Learned estimates of DFT results for possibly hypothetical materials

Li2 S4 Sr1 Ti1 in I-42m, No. 121; ML-r²SCAN; mh* 1.1 m_e